* Ba2AgAuC [P4/mmm]: ML-r2SCAN+rVV10 E_form -0.27 eV per atom
* junction between AlGaAs (56.25% Al) and AlGaAs (81.25% Al), pseudomorphic on GaP(001): ML-HSE06+SOC (remark: this method failed a lab check) valence band offset E_v(Al0.5625Ga0.4375As) − E_v(Al0.8125Ga0.1875As) 0.17 eV
* CaRhGe3(1 1 4) surface [I4mm, no. 107]: ML-r2SCAN ΔE_F* (r2SCAN) -1.72 eV
* Tl2SeSBr2O4 [P-1, no. 2], vacancy on the bromine sublattice: ML-r2SCAN+rVV10 with HSE06 band edges (remark: further charges may be stable) ε(+/0) − E_v 1.72 eV
* Cs6K4PbBr12(11-20) surface [R-3c, no. 167], from the bulk band edges: ML-HSE06 VBM depth below vacuum 5.86 eV
* junction between InAsSb (6.25% Sb) and ZnCdTe (93.75% Zn), pseudomorphic on In0.125Ga0.875Sb(001): ML-HSE06+SOC (remark: this method failed a lab check) valence band offset E_v(InAs0.9375Sb0.0625) − E_v(Zn0.9375Cd0.0625Te) 0.15 eV
* Ca6Ge2PtRh [Fm-3m]: ML-r2SCAN plasma frequency ω_p 2.87 eV
* BSF [P-3m1, no. 164]: ML-r2SCAN0 static dielectric constant κ 4.20
* RbZn2AgO5 [P1, no. 1]: ML-r2SCAN modulus of rigidity (G) 19.6 GPa
* monoclinic Bi2Se3O10(110)/hexagonal CuI(10-10) interface: ML-r2SCAN+rVV10 (remark: this method failed a lab check) work of interfacial separation 0.25 J m⁻²
* hexagonal Ti2AlN(0001)/cubic InAs(110) interface: ML-r2SCAN+rVV10 (remark: this method failed a lab check) work of interfacial separation 2.89 J m⁻²
* amorphous Y0.7B0.3O1.5 on monolayer WSe2: ML-r2SCAN with hybrid band edges (remark: a learned potential made the glass; this method failed a lab check) CBO (Y0.7B0.3O1.5 minus WSe2) 2.69 eV
* NaCu3(3 0 1) surface [I4/mmm, no. 139]: an ML model of the study of adsorption in HSE06+D4 (starting from r2SCAN's structures) adsorption energy ΔE_H calculated with HSE06+D4 -0.47 eV
* CsRbNa2Li2P2 [P-62m, no. 189]: ML-PBEsol estimated band gap 0.59 eV
* La5Ge5As4(0001) surface [P-3m1, no. 164]: ML-PBEsol E_surf 0.53 J m⁻²
* KBiPd2O4 [P4/nmm, no. 129], at 300 K: ML-r2SCAN κ_L (isotopically pure) 6.4 W/(m K)